Estimated by a model fitted to DFT

InAs (110) (F-43m) grown on La2O2Te (103) (I4/mmm) / ML-r2SCAN+rVV10 / interface separation energy 0.57 J/m2
Co (100) (Fm-3m) grown on CdTe (100) (F-43m) / ML-r2SCAN+rVV10 (remark: this method failed a lab check: work of separation) / interface separation energy 1.71 J/m2